Estimates, from a fitted model

# ML-estimated energy gap [electronvolts]; ML-estimated volume per atom [Å³]; ML-estimated formation enthalpy [eV/atom]; ML-estimated Debye temperature [K]
Ba0.95Al0.05Te2P4: 1.28 27.3 -0.60 203
Si0.6Pt0.4O2: 2.65 11.11 -2.03 476
NaCu4Sb0.05As2.95O12: 2.63 12.15 -1.30 389
Li0.61Zn0.39Si1.5Ga0.5N3: 4.91 10.27 -1.13 785
GaPSe3: 2.16 24.7 -0.42 187
AuGe0.7P1.3As3: 0.66 21.1 -0.05 249
SrTe2H2O8: 3.70 12.29 -1.54 343
BN0.99S0.01: 5.95 6.95 -1.34 1651